The following values are all machine-learning estimates of the named functional's results, rather than calculations or measurements. Some random noise has been added.

For Mo on the Ga sublattice as a nearest neighbour of Ru at a site normally held by Ga in zinc-blende GaAs, we find the ML-predicted HSE06 defect-pair binding energy (all species neutral, positive for attraction) to be about 0.1 eV.
For C (Fd-3m) containing the O interstitial and a substitutional Be atom as nearest neighbours (remark: all defects neutral), the defect-pair binding energy at the ML-predicted HSE06 level of theory is about 4.13 eV.
For a system consisting of Sr at a site normally held by Ga immediately neighbouring As substituting for P in GaP, the ML-predicted HSE06 neutral complex binding energy is 0.84 eV.
The predicted pair dissociation energy (energy needed to split the neutral pair into isolated neutral defects) for one Mg atom in place of a host Sn atom immediately neighbouring the Hf-on-Sn substitution in SnO2, using ML-predicted HSE06, is 0.43 eV.
For the pair dissociation energy (energy needed to split the neutral pair into isolated neutral defects) for the nearest-neighbour configuration of an interstitial Na atom and Bi on the C sublattice in 4H-SiC, the ML-predicted HSE06 value is 0.3 eV.
System: a defect pair in AlN with an interstitial Cl atom next to Co at a site normally held by Al; functional: ML-predicted HSE06; neutral-state binding energy: 3.1 eV.
Note on a complex of substitutional Br on the O site and substitutional Cl on the O site at nearest-neighbour separation in rutile SnO2: defect-pair binding energy (all species neutral, positive for attraction) with ML-predicted HSE06 is 0.29 eV.
What does ML-predicted HSE06 give for the binding energy (energy released when two neutral defects form a neutral pair) of an adsorbed Fe atom and the H adatom side by side in monolayer MoS2? 2.3 eV.
Based on ML-predicted HSE06, the pairwise binding energy for Cr at an interstitial site adjacent to the Sr_Ga substitutional defect in β-Ga2O3 (remark: all defects neutral) is estimated at about 4.9 eV.
The ML-predicted HSE06 functional places the binding energy (energy released when two neutral defects form a neutral pair) for a pair of adjacent defects in ZrSiO4 (I41/amd) comprising Au at an interstitial site and one Bi atom in place of a host O atom at 1.68 eV.
For a complex of an interstitial B atom and substitutional Se on the Te site at nearest-neighbour separation in zinc-blende CdTe (remark: all defects neutral), the binding energy at the ML-predicted HSE06 level of theory is 0.99 eV.
